Machine-learning estimates, not calculations

- α-Al2O3 in R-3c, Sc on Al's site next to Ti on Al's site: surrogate HSE06 hybrid DFT binding energy Eb for EF at the CBM (positive means attraction) 0.26 eV
- cubic diamond (carbon), sodium–lithium complex (Naᵢ–Liᵢ): ML-estimated HSE06 hybrid DFT binding energy Eb for Liᵢ⁰ + Naᵢ⁺ → (Liᵢ-Naᵢ)⁺ (positive means attraction) 1.04 eV
- zinc-blende InP in F-43m, Sn on In's site next to interstitial Cu: ML-estimated HSE06 hybrid DFT binding energy Eb for neutral pair from neutral constituents (positive means attraction) -0.29 eV
- Si2N2O in Cmc21, Mn on Si's site next to a vacancy of N: ML-HSE06 hybrid DFT binding energy Eb for Mn(Si)⁻ + V(N)⁰ → (Mn(Si)-V(N))⁻ (positive means attraction) 2.76 eV
- MgO in Fm-3m, Na on Mg's site next to Sr on Mg's site: ML-estimated HSE06 hybrid DFT binding energy Eb for Na(Mg)⁰ + Sr(Mg)⁺ → (Na(Mg)-Sr(Mg))⁺ (positive means attraction) 0.58 eV
- baddeleyite (zirconium oxide), cobalt–lanthanum complex (Coᵢ–La(Zr)): estimated HSE06 hybrid DFT binding energy Eb for EF at the CBM (positive means attraction) 0.21 eV
- c-indium sesquioxide, lithium–magnesium complex (Liᵢ–Mg(In)): ML-predicted HSE06 hybrid DFT binding energy Eb for neutral pair from neutral constituents (positive means attraction) 2.49 eV
- 2H-tungsten disulphide, nitrogen–germanium complex (N(S)–Ge(W)): ML-HSE06 hybrid DFT binding energy Eb for neutral pair from neutral constituents (positive means attraction) 0.01 eV
- rutile (titania), nitrogen–beryllium complex (Nᵢ–Be(Ti)): ML-estimated HSE06 hybrid DFT binding energy Eb for Be(Ti)²⁻ + Nᵢ⁺ → (Be(Ti)-Nᵢ)⁻ (positive means attraction) 0.83 eV
- baddeleyite-type hafnium dioxide, hafnium–copper complex (Hfᵢ–Cuᵢ): ML-HSE06 hybrid DFT binding energy Eb for Cuᵢ⁺ + Hfᵢ²⁺ → (Cuᵢ-Hfᵢ)³⁺ (positive means attraction) 0.24 eV
- silicon, nickel–hydrogen complex (Niᵢ–Hᵢ): ML-HSE06 hybrid DFT binding energy Eb for neutral pair from neutral constituents (positive means attraction) 0.45 eV
- monoclinic gallia, fluorine–titanium complex (Fᵢ–Ti(Ga)): ML-estimated HSE06 hybrid DFT binding energy Eb for neutral pair from neutral constituents (positive means attraction) 2.99 eV